Output of a DFT surrogate for known or invented materials (not calculations):

formula, functional, remark, εs
amorphous Te0.48Ge0.21Sb0.21Se0.1, ML-r2SCAN meta-GGA, a learned potential made the glass, 35.6
amorphous Zr0.66Bi0.22Si0.12O1.89, ML-r2SCAN meta-GGA, a learned potential made the glass, 21.8
amorphous C0.63Si0.23Ca0.07H0.07 (ρ = 2.698 g/cm³), ML-r2SCAN meta-GGA, a learned potential made the glass, 14.3
amorphous As10Se64Te26, ML-r2SCAN meta-GGA, a learned potential made the glass, 16.7
amorphous Ge0.28Te0.28Sb0.24S0.2, ML-r2SCAN meta-GGA, a learned potential made the glass, 30.7
"amorphous sodium silicon oxynitride (Si/(Na+Si) = 0.42, N/(N+O) = 0.42)", ML-r2SCAN meta-GGA, a learned potential made the glass, 7.8
amorphous Zr0.39Hf0.34La0.27O1.86, ML-r2SCAN meta-GGA, a learned potential made the glass, 22.7
amorphous Hf67C33 oxide, ML-r2SCAN meta-GGA, a learned potential made the glass, 14.0